Estimates for ideal, clean interfaces

C2/m Ni3Sn4(20-1) on Fm-3m AgBr(110) by estimated r2SCAN+rVV10 (remark: this method failed a lab check: work of separation) -> work of separation 1.1 J/m²